ML estimates for materials that may not exist:

With ML-DFT (r2SCAN), we obtain for BaAu2O2 in I41/amd, no. 141 a mean lattice thermal conductivity with one isotope of each element at 300 K by the Boltzmann equation in r2SCAN of 1.82 W/(m K).

With ML-DFT (r2SCAN), we obtain for Mg2RhGa3 in P6/mmm, no. 191 a shear modulus of 41.6 GPa.

With ML-DFT (r2SCAN), we obtain for YTi6Ge4 in R-3m, no. 166 a formation energy of -0.67 eV/atom.

With ML-DFT (r2SCAN), we obtain for SiO2–La2O3–Y2O3 glass (72.6 mol% SiO2, 19.1 mol% La2O3, 8.3 mol% Y2O3) (remark: a learned potential made the glass) a formation energy of -3.30 eV/atom.

Calculations on a monoclinic MnPS3(001)/rhombohedral Ba2NF(10-14) heterostructure with ML-r2SCAN+rVV10 with HSE06 band edges yield a valence offset (film less substrate) of -1.71 eV.

Calculations on Ge/GaAs1−xSbx (x = 0.8125) on ZnS0.1875Se0.8125(001) with ML-HSE06 + spin-orbit coupling (remark: this method failed a lab check) yield an electron barrier from the first layer into the second of 0.05 eV.

With ML-r2SCAN+rVV10, we obtain for Ta2O5–SiO2–La2O3 glass (68.1 mol% Ta2O5, 23 mol% SiO2, 8.8 mol% La2O3) (remark: a learned potential made the glass) a formation energy of -3.09 eV/atom.

With ML-DFT (r2SCAN), we obtain for a (101)-oriented HgTi(PO4)2 surface in C2/m, no. 12 (from the bulk band edges) an ionization potential of 8.16 eV.

Calculations on Au in Cu at 500 K with ML-DFT (r2SCAN) yield a free energy of segregation to grain boundaries of -0.33 eV.

Calculations on NaThHCl6 in I41, no. 80 with ML-r2SCAN+rVV10 yield a formation energy of -2.01 eV/atom.

With ML-DFT (r2SCAN), we obtain for RbYO2 in R-3m, no. 166 a static dielectric constant of 14.2.

Calculations on a monoclinic InNbO4(110)/cubic Na2Se(111) heterostructure with ML-r2SCAN+rVV10 with HSE06 band edges yield a valence offset (film less substrate) of -2.20 eV.

Calculations on PbZrxTi1−xO3 (x = 0.75)/KTaO3 on Sr0.5Pb0.5ZrO3(001) with an ML model of a dielectric-dependent hybrid + spin-orbit coupling (remark: this method failed a lab check) yield a hole barrier from the first layer into the second of 0.68 eV.

Calculations on a (01-18)-oriented Nb3Sn2C2 surface in R-3m, no. 166 with ML-RPBE yield an adsorption energy of N by RPBE of -0.60 eV.

Calculations on CrAsO5 in C2/c, no. 15 with ML-hybrid DFT (HSE06) yield an estimated band gap of 2.37 eV.

Calculations on ZnGeCrO6 in C2, no. 5 with ML-r2SCAN, quasi-harmonic to first order yield a mean linear thermal expansion at 300 K by r2SCAN of 10.4 10⁻⁶/K.

Calculations on interstitial H in IrAs3 in Im-3 with ML-r2SCAN with HSE06 band edges (remark: further charges may be stable) yield a transition level above valence band (0/-1) of 0.13 eV.

Calculations on ordered Mg0.5Hg0.5S in Pmc21, no. 26 with ML-DFT (r2SCAN) yield a mean lattice thermal conductivity with one isotope of each element at 300 K by the Boltzmann equation in r2SCAN of 1.78 W/(m K).

With ML-r2SCAN+rVV10, we obtain for HfO2–SiO2–Sc2O3 glass (54.2 mol% HfO2, 41.7 mol% SiO2, 4.2 mol% Sc2O3) (remark: a learned potential made the glass) a density of 6.05 g/cm³.

With ML-r2SCAN+rVV10, we obtain for monolayer WSSe (S side down) on Al(100) a unrelaxed work of separation of 0.39 J/m².

With an ML model of a dielectric-dependent hybrid + spin-orbit coupling, we obtain for β-Ga2O3/β-(AlxGa1−x)2O3 (x = 0.75) on β-Al0.75In0.5Ga0.75O3(001) (remark: this method failed a lab check) an electron barrier from the first layer into the second of 1.22 eV.

With ML-hybrid DFT (HSE06), we obtain for Mg2BO2(AsO4) in P43212, no. 96 an estimated band gap of 5.87 eV.

Calculations on a film of cubic BaSe(100) on cubic HfN(100) with ML-r2SCAN+rVV10 (remark: this method failed a lab check) yield a work of separation of 0.79 J/m².

Calculations on K2Cu2CeSe4 in C2/m, no. 12 with ML-DFT (r2SCAN) yield a static dielectric constant of 14.0.

Calculations on a film of cubic KZnF3(100) on cubic CsPbF3(100), coincidence cell 2 with ML-r2SCAN+rVV10 (remark: this method failed a lab check) yield a work of separation of 0.81 J/m².

Calculations on P6/mmm TaB2(0001) on Fm-3m NdS(100) with ML-r2SCAN+rVV10 (remark: this method failed a lab check) yield a work of separation of 2.34 J/m².

With ML-DFT (r2SCAN), we obtain for Sc3V4InTe4S12 in P21 a formation energy of -1.17 eV/atom.

Calculations on ZnMg2Cl6 in P21/c, no. 14 with ML-HSE06+D3 yield an estimated band gap of 6.05 eV.

Calculations on chromium(III) molybdate in Pbcn, no. 60 with ML-r2SCAN+U yield an electron effective mass of 7.2 m_e.

With ML-DFT (r2SCAN), we obtain for a neutral missing Sr atom (v_Sr) in SrGa7 in C2/m, no. 12 (Sr-rich limit) a formation energy of 2.53 eV.

With ML-hybrid DFT (HSE06), we obtain for Gd9Zn3Ga2HgTe3S15 in P1, no. 1 an estimated band gap of 0.93 eV.

With ML-r2SCAN+rVV10, we obtain for La(111) on LaAlO3(10−14) (rhombohedral perovskite structure) (remark: this method failed a lab check) a work of separation of 1.61 J/m².